Values estimated by a neural network

[ML-r2SCAN and r2SCAN+rVV10] PbBrF (space group C2): electronic permittivity = 4.48
[ML-r2SCAN meta-GGA] Ba2MgWO6 (space group Fm-3m): electronic permittivity = 4.22
[ML-HSE06 hybrid DFT] LiFeAs2O7 (space group P21): electronic permittivity = 3.27
[ML-r2SCAN meta-GGA] PtSi2O6 (space group P6_3/mmc, #194): electronic permittivity = 3.69
[ML-r2SCAN meta-GGA] lithium silver selenide (LiAgSe) (space group P2_12_12_1, #19): electronic permittivity by r2SCAN = 7.05
[ML-r2SCAN meta-GGA] La3Bi5O8Cl8 (space group Cmm2, #35): electronic permittivity by r2SCAN = 4.76
[ML-PBEsol+U] dysprosium niobium oxide (DyNbO4) (space group I4_1/a, #88): electronic permittivity = 4.69
[ML-HSE06 hybrid DFT] potassium thorium neptunium nitride (K3Th2NpN6) (space group C2/m, #12): electronic permittivity = 5.72